Approximate values from a learned model for possibly hypothetical materials

Q: What does ML-r²SCAN+rVV10 give for monolayer BiOBr on NiSi2(110)?
A: The unrelaxed work of separation is 0.29 J/m².

Q: What does ML-r²SCAN+rVV10 give for the ML ZrSe2/Cd (10-10) interface?
A: The unrelaxed work of separation is 0.50 J/m².

Task: estimate the ML-r²SCAN+rVV10 result for the ML WSi2N4/Mg (0001) interface.
Answer: unrelaxed work of separation 0.21 J/m²

Q: What does ML-r²SCAN+rVV10 give for the ML antimonene/Nb (110) interface?
A: The unrelaxed work of separation is 1.76 J/m².

Q: What does ML-r²SCAN+rVV10 give for the ML WSSe (S side down)/IrO2 (110) interface?
A: The unrelaxed work of separation is 0.54 J/m².

Q: What does ML-r²SCAN+rVV10 give for the ML phosphorene/PdTe2 interface?
A: The unrelaxed work of separation is 0.33 J/m².

Task: estimate the ML-r²SCAN+rVV10 result for the ML WSi2N4/Sn (101) interface.
Answer: unrelaxed work of separation 0.29 J/m²

Q: What does ML-r²SCAN+rVV10 give for the ML WS2/Ta (111) interface?
A: The unrelaxed work of separation is 1.60 J/m².

Task: estimate the ML-r²SCAN+rVV10 result for the ML PtS2/Ir (111) interface.
Answer: unrelaxed work of separation 1.78 J/m²

Task: estimate the ML-r²SCAN+rVV10 result for the ML SnS2/WSi2 (110) interface.
Answer: unrelaxed work of separation 3.17 J/m²

Task: estimate the ML-r²SCAN+rVV10 result for the ML Bi2Te3/TiN (100) interface.
Answer: unrelaxed work of separation 0.65 J/m²

Q: What does ML-r²SCAN+rVV10 give for the ML SnO/Al (110) interface?
A: The unrelaxed work of separation is 0.63 J/m².

Q: What does ML-r²SCAN+rVV10 give for monolayer MoSSe (Se side down) on Pb(111)?
A: The unrelaxed work of separation is 0.42 J/m².

Task: estimate the ML-r²SCAN+rVV10 result for the ML WS2/VN (100) interface.
Answer: unrelaxed work of separation 0.57 J/m²

Task: estimate the ML-r²SCAN+rVV10 result for the ML WS2/Ni (111) interface.
Answer: unrelaxed work of separation 1.23 J/m²

Q: What does ML-r²SCAN+rVV10 give for the ML PtSe2/Ni (100) interface?
A: The unrelaxed work of separation is 1.83 J/m².

Task: estimate the ML-r²SCAN+rVV10 result for the ML ZrSe2/Ta (110) interface.
Answer: unrelaxed work of separation 2.31 J/m²

Task: estimate the ML-r²SCAN+rVV10 result for the ML PdS2/Mo (110) interface.
Answer: unrelaxed work of separation 4.59 J/m²

Q: What does ML-r²SCAN+rVV10 give for the ML ZrSe2/Cu (110) interface?
A: The unrelaxed work of separation is 1.13 J/m².

Task: estimate the ML-r²SCAN+rVV10 result for monolayer GaS on AuAl2(111).
Answer: unrelaxed work of separation 0.32 J/m²

Task: estimate the ML-r²SCAN+rVV10 result for monolayer α-In2Se3 (octahedral In down) on Sn(100).
Answer: unrelaxed work of separation 0.46 J/m²

Task: estimate the ML-r²SCAN+rVV10 result for monolayer BiOBr on MoSi2(110).
Answer: unrelaxed work of separation 0.51 J/m²

Q: What does ML-r²SCAN+rVV10 give for the ML α-In2Se3 (octahedral In down)/TiTe2 interface?
A: The unrelaxed work of separation is 0.26 J/m².

Q: What does ML-r²SCAN+rVV10 give for the ML WSSe (S side down)/Y (10-10) interface?
A: The unrelaxed work of separation is 2.60 J/m².

Task: estimate the ML-r²SCAN+rVV10 result for the ML ZrS3/ZrSiTe interface.
Answer: unrelaxed work of separation 0.28 J/m²

Q: What does ML-r²SCAN+rVV10 give for the ML WSi2N4/Au (110) interface?
A: The unrelaxed work of separation is 0.51 J/m².

Task: estimate the ML-r²SCAN+rVV10 result for the ML PtS2/NbC (100) interface.
Answer: unrelaxed work of separation 1.12 J/m²

Q: What does ML-r²SCAN+rVV10 give for the ML SnS2/In (101) interface?
A: The unrelaxed work of separation is 0.61 J/m².

Task: estimate the ML-r²SCAN+rVV10 result for the ML WSSe (S side down)/CoSi2 (111) interface.
Answer: unrelaxed work of separation 0.38 J/m²

Q: What does ML-r²SCAN+rVV10 give for the ML InSe/In (101) interface?
A: The unrelaxed work of separation is 0.35 J/m².

Q: What does ML-r²SCAN+rVV10 give for monolayer ZrSe2 on PtTe?
A: The unrelaxed work of separation is 0.30 J/m².

Task: estimate the ML-r²SCAN+rVV10 result for the ML α-In2Se3 (octahedral In down)/Bi (0001) interface.
Answer: unrelaxed work of separation 0.35 J/m²